# Neural-network predictions for real and hypothetical materials

Q: What does ML-r²SCAN give for NbAgZn$_{2}$ (#123)?
A: The solar absorptance at zero transmittance is 39.9 %.

Task: estimate the ML-r2SCAN+U result for SrV$_{2}$SbO$_{8}$ (#12).
Answer: solar absorptance at zero transmittance 82.2 %

Task: estimate the ML-r²SCAN result for Pd$_{2}$Pt$_{3}$Zn$_{4}$ (#164).
Answer: solar absorptance at zero transmittance 33.3 %

Task: estimate the ML-r²SCAN result for Zr$_{4}$PbMgC$_{2}$ (#187).
Answer: solar absorptance at zero transmittance 46.1 %